Machine-learning estimates for known or invented materials (not simulated directly):

Within ML-DFT (r2SCAN), Y2WO6 in P2_12_12_1, orthorhombic is found to have a compression modulus of 142 GPa. the interface of KTaO3 with NaTaO3, strained to K0.5Ag0.5NbO3 (001) was studied in an ML model of a dielectric-dependent hybrid + spin-orbit coupling (remark: this method failed a lab check), where its valence band lineup (first layer measured from the second layer) equals 0.01 eV. Within ML-r2SCAN with HSE06 band edges, a PtSn4 contact to 3C-SiC(001) (remark: this method failed a lab check) is found to have an electron injection barrier of 0.55 eV. Tm11S14 in P-1, triclinic was studied in ML-DFT (r2SCAN), where its shear modulus equals 48.4 GPa.